Estimates for ideal, clean interfaces

Fm$\bar{3}$m ZrN(100)/Pnma Ni$_2$Ge(100) interface
functional: ML-estimated r2SCAN+rVV10
work of separation W$_{sep}$: 2.6 J m⁻²

Pmc2$_1$ ScAlN$_2$(100) [wurtzite (11-20)]/I4$_1$/amd BaCu$_2$O$_2$(100) interface
functional: ML-estimated r2SCAN+rVV10
work of separation W$_{sep}$: 2.2 J m⁻²

P6/mmm LaCu$_2$(0001)/Pnna GeAsSe(001) interface
functional: ML-estimated r2SCAN+rVV10
remark: this method failed a lab check: work of separation
work of separation W$_{sep}$: 1.9 J m⁻²

P6$_2$22 TaGe$_2$(0001)/Fm$\bar{3}$m Ir(111) interface
functional: ML-estimated r2SCAN+rVV10
work of separation W$_{sep}$: 4.5 J m⁻²

P63/m Nb3Se4(11-20) on I4/mmm Ba2ZrS4(001)
functional: ML-estimated r2SCAN+rVV10
remark: this method failed a lab check: work of separation
work of separation W$_{sep}$: 0.5 J m⁻²

Pd(001) coating on TiSi(001)
functional: ML-estimated r2SCAN+rVV10
remark: this method has passed no lab check, and failed one on pairs that react
work of separation W$_{sep}$: 4.2 J m⁻²

Pm$\bar{3}$m YZn(111)/I4/mmm Ba$_2$ZrO$_4$(001) interface
functional: ML-estimated r2SCAN+rVV10
remark: this method failed a lab check: work of separation
work of separation W$_{sep}$: 1.5 J m⁻²

P4$_2$/mnm MoO$_2$(100)/Pnma HfSi(210) interface
functional: ML-estimated r2SCAN+rVV10
work of separation W$_{sep}$: 1.9 J m⁻²

P$\bar{6}$m2 ZrTe(11$\bar{2}$0)/R$\bar{3}$c InBO$_3$(10$\bar{1}$4) interface
functional: ML-estimated r2SCAN+rVV10
remark: this method failed a lab check: work of separation
work of separation W$_{sep}$: 1.5 J m⁻²

F$\bar{4}$3m BP(110)/Pnnm RuSb$_2$(010) interface
functional: ML-estimated r2SCAN+rVV10
work of separation W$_{sep}$: 1.5 J m⁻²

R$\bar{3}$m HgIn(01$\bar{1}$2)/F$\bar{4}$3m GaP(100) interface
functional: ML-estimated r2SCAN+rVV10
remark: this method failed a lab check: work of separation
work of separation W$_{sep}$: 1.3 J m⁻²

P6$_3$/mmc Re(0001)/P6$_3$/mmc Na$_3$P(0001) interface
functional: ML-estimated r2SCAN+rVV10
remark: this method failed a lab check: work of separation
work of separation W$_{sep}$: 1.9 J m⁻²